ML-r2SCAN, from the Fermi surface predicts that Mg2AuIn (F-43m) has a mean plasma frequency of 7.01 eV. ML-DFT (r2SCAN) gives the (150) surface of SrY6Ti4Ge6 (Pmmm) a work function of 3.26 eV. ML-DFT (r2SCAN) gives ErAu2 on Ge(111) an interface energy of 0.51 J/m². ML-DFT (r2SCAN) gives the (20-21) surface of UWP (P-62m) a surface energy of 1.87 J/m2. ML-DFT (r2SCAN) gives LiAlGePd7Pt2 (R-3m) a resistivity at 300 K of 16.0 μΩ cm. ML-hybrid DFT (HSE06) predicts that the (212) surface of Y2MgMoO6 (P-1) (from the bulk band edges) has an ionization potential of 5.10 eV. ML-hybrid DFT (HSE06) gives KNaHgS2 (P2/c) a predicted band gap of 3.19 eV. ML-r2SCAN+rVV10 predicts that the TiO2-terminated barium titanate (001)–niobium(110) interface (remark: this method failed a lab check) has a work of separation of 2.96 J/m². ML-DFT (r2SCAN) gives Cs6BaSi3F20 (Fm-3m) a hole mass of 21.9 m_e. ML-r2SCAN+rVV10 with HSE06 band edges gives potassium iodide (110) covered by lithium bromide (100) a valence offset (film less substrate) of -0.69 eV. ML-DFT (r2SCAN) predicts that a dilute Al solute in zirconium (P6/mmm) has a heat of solution from its element of -0.75 eV. ML-DFT (r2SCAN) predicts that crystalline RuNiC2 on top of a-ZrO2, with 4.5 interfacial O atoms per nm² (remark: a learned potential made the glass) has a unrelaxed work of separation of 2.98 J/m². ML-r2SCAN+rVV10 gives the Ta-terminated ditantalum boride (001)–strontium(111) interface (remark: this method failed a lab check) a work of separation of 1.93 J/m². ML-r2SCAN+U+rVV10 predicts that K3Na3FeCl8 (C2/m) has a hole mass of 23.2 m_e. ML-DFT (r2SCAN) predicts that Ta5Ru6Sn (P2/m) has a plasma frequency of 2.99 eV. ML-r2SCAN+rVV10 gives amorphous Si0.88Sr0.12OxNy (N/(N+O) = 0.43) (remark: a learned potential made the glass) a Young's modulus of 122 GPa. ML-hybrid DFT (HSE06) gives ZrFe6Sb4 (Fm-3m) a predicted band gap of 0.00 eV. ML-r2SCAN+rVV10 gives the (10-10) face of Ta2Be3F (P63/mmc) a surface energy of 2.25 J/m2. ML-DFT (r2SCAN) predicts that CaAg2Ni6 (P6/mmm) has a plasma frequency of 4.09 eV. ML-DFT (r2SCAN) gives Hf9Mn2AlIn2Si (R3m) a plasma frequency of 1.73 eV. ML-r2SCAN+rVV10 gives amorphous Al0.82Si0.15Zr0.03OxNy (N/(N+O) = 0.46) (remark: a learned potential made the glass) a Young's modulus of 192 GPa. ML-DFT (r2SCAN) predicts that Ir3Ag on top of a-Al2O3 (remark: a learned potential made the glass; this method failed a lab check) has an effective work function of 4.45 eV. ML-DFT (r2SCAN) predicts that K6Mg3Bi2AsAu3 (P63/mmc) has a static dielectric constant of 13.2. an ML model of a dielectric-dependent hybrid + spin-orbit coupling gives SrSnO3/PbHfO3 on PbHf0.75Sn0.25O3(001) (remark: this method failed a lab check) an electron barrier from the first layer into the second of 0.80 eV.